Estimates for ideal, clean interfaces

Task: estimate the surrogate r2SCAN+rVV10 result for Fm-3m Be2C(111) on P63/mmc InSe(0001).
Answer: work of separation 0.3 J/m²

Q: What does surrogate r2SCAN+rVV10 give for Pnnm CuSe2(010) on I-42d CuInTe2(110) (remark: this method failed a lab check: work of separation)?
A: The work of separation is 0.3 J/m².

Task: estimate the surrogate r2SCAN+rVV10 result for I-42m Zr3GeO8(001) on P41212 SiO2(001).
Answer: work of separation 2.9 J/m²

Task: estimate the surrogate r2SCAN+rVV10 result for Pm-3m Pd3Sn(100) with a P6_3/mmc Os(0001) overlayer.
Answer: work of separation 4.4 J/m²

Q: What does surrogate r2SCAN+rVV10 give for P2_1/c ZrO2(110) with an I4_1/amd Sn(110) overlayer (remark: this method failed a lab check: work of separation)?
A: The work of separation is 0.7 J/m².

Task: estimate the surrogate r2SCAN+rVV10 result for Pnma CaTiO3(001) with a Fm-3m TiN(100) overlayer (remark: this method failed a lab check: work of separation).
Answer: work of separation 1.5 J/m²

Task: estimate the surrogate r2SCAN+rVV10 result for Fm-3m DyH2(110) on F-43m InSb(110) (remark: this method failed a lab check: work of separation).
Answer: work of separation 1.1 J/m²

Task: estimate the surrogate r2SCAN+rVV10 result for P-3m1 PtSe2(0001) with a Pm-3m PrB6(111) overlayer.
Answer: work of separation 0.6 J/m²

Task: estimate the surrogate r2SCAN+rVV10 result for Zr(0001) on La2SiO5(−101) (X1 oxyorthosilicate structure) (remark: this method failed a lab check: a work of adhesion's change between two substrates).
Answer: work of separation 1.6 J/m²

Task: estimate the surrogate r2SCAN+rVV10 result for Fm-3m Xe(100) with a P6_3/mcm Ta5N6(0001) overlayer (remark: this method failed a lab check: work of separation).
Answer: work of separation 0.3 J/m²

Task: estimate the surrogate r2SCAN+rVV10 result for Fm-3m PtIn2(111) with a Pm-3m VIr3(110) overlayer.
Answer: work of separation 3.3 J/m²

Q: What does surrogate r2SCAN+rVV10 give for I-42d CuPN2(110) with a P3_121 IrGe4(10-10) overlayer (remark: this method failed a lab check: work of separation)?
A: The work of separation is 1.9 J/m².

Q: What does surrogate r2SCAN+rVV10 give for P-31m CdAs2O6(10-10) with a Pnma P2O5(100) overlayer?
A: The work of separation is 0.3 J/m².

Q: What does surrogate r2SCAN+rVV10 give for F-43m NbRuSb(100) with a P4_2/mnm IrO2(110) overlayer (remark: this method failed a lab check: work of separation)?
A: The work of separation is 3 J/m².

Task: estimate the surrogate r2SCAN+rVV10 result for the C54-type TiSi2(111)/Zn(0001) interface (remark: this method has passed no lab check, and failed one on pairs that react).
Answer: work of separation 1.4 J/m²

Q: What does surrogate r2SCAN+rVV10 give for F-43m ZnSe(100) with an Im-3m Fe(100) overlayer (remark: this method failed a lab check: work of separation)?
A: The work of separation is 1.6 J/m².

Task: estimate the surrogate r2SCAN+rVV10 result for I4/mmm TiGa3(001) with a Fm-3m Pt(100) overlayer.
Answer: work of separation 4.9 J/m²

Q: What does surrogate r2SCAN+rVV10 give for the MoN-ended MoN(11−20)/Sb(0001) interface (remark: this method has passed no lab check, and failed one on pairs that react)?
A: The work of separation is 1.3 J/m².

Task: estimate the surrogate r2SCAN+rVV10 result for I4/mmm CsAuCl3(112) with a P-6m2 NbN(10-12) overlayer (remark: this method failed a lab check: work of separation).
Answer: work of separation 2.7 J/m²

Task: estimate the surrogate r2SCAN+rVV10 result for I4_1/amd Zr9S2(001) with a P4/nmm TaMoN(001) overlayer.
Answer: work of separation 3 J/m²

Task: estimate the surrogate r2SCAN+rVV10 result for Fm-3m CaF2(110) with a Cmmm Nb5B6(010) overlayer (remark: this method failed a lab check: work of separation).
Answer: work of separation 1 J/m²

Task: estimate the surrogate r2SCAN+rVV10 result for Pbcn W2C(101) on P-3m1 TiTe2(0001).
Answer: work of separation 1.7 J/m²

Task: estimate the surrogate r2SCAN+rVV10 result for Fm-3m PbTe(100) with an I4/mmm Mn2Au(001) overlayer (remark: this method failed a lab check: work of separation).
Answer: work of separation 1.7 J/m²

Task: estimate the surrogate r2SCAN+rVV10 result for Pnma SrHfO3(101) with a P4/nmm AgLaOS(001) overlayer.
Answer: work of separation 1.3 J/m²